Output of a DFT surrogate for possibly hypothetical materials (not simulated directly)

When SnS monolayer on a NbS$_{2}$ electrode is calculated with ML-r²SCAN+rVV10, the unrelaxed work of adhesion is 0.49 J/m2. When monolayer MoSi2N4 on Rh(111) is calculated with ML-r²SCAN+rVV10, the unrelaxed work of adhesion is 0.55 J/m2. We ran ML-r²SCAN+rVV10 on monolayer PtS2 on Sn(100) and found that its unrelaxed work of adhesion is 0.49 J/m2. We ran ML-r²SCAN+rVV10 on SnS$_{2}$ monolayer on a NbSe$_{2}$ electrode and found that its unrelaxed work of adhesion is 0.24 J/m2. We ran ML-r²SCAN+rVV10 on HfS$_{2}$ monolayer on a Rh(111) electrode and found that its unrelaxed work of adhesion is 1.64 J/m2. When WSi$_{2}$N$_{4}$ monolayer on an Ag(100) electrode is calculated with ML-r²SCAN+rVV10, the unrelaxed work of adhesion is 0.43 J/m2. We ran ML-r²SCAN+rVV10 on BiOCl monolayer on a VTe$_{2}$ electrode and found that its unrelaxed work of adhesion is 0.22 J/m2. We ran ML-r²SCAN+rVV10 on antimonene monolayer on a Cu(100) electrode and found that its unrelaxed work of adhesion is 1.25 J/m2. When MoSSe monolayer (Se side down) on a Sb(0001) electrode is calculated with ML-r²SCAN+rVV10, the unrelaxed work of adhesion is 0.24 J/m2. We ran ML-r²SCAN+rVV10 on Bi$_{2}$Se$_{3}$ monolayer on a ZrSiTe electrode and found that its unrelaxed work of adhesion is 0.26 J/m2. When monolayer SnS2 on Ru(11-20) is calculated with ML-r²SCAN+rVV10, the unrelaxed work of adhesion is 7.41 J/m2. When arsenene monolayer on a Pd(110) electrode is calculated with ML-r²SCAN+rVV10, the unrelaxed work of adhesion is 2.64 J/m2. When MoSe$_{2}$ monolayer on a Zn(10$\bar{1}$0) electrode is calculated with ML-r²SCAN+rVV10, the unrelaxed work of adhesion is 0.43 J/m2. When WSSe monolayer (S side down) on an Y(10$\bar{1}$0) electrode is calculated with ML-r²SCAN+rVV10, the unrelaxed work of adhesion is 2.60 J/m2. When WSi$_{2}$N$_{4}$ monolayer on a Td-MoTe$_{2}$ electrode is calculated with ML-r²SCAN+rVV10, the unrelaxed work of adhesion is 0.27 J/m2. We ran ML-r²SCAN+rVV10 on BiOI monolayer on a Mg(0001) electrode and found that its unrelaxed work of adhesion is 0.25 J/m2.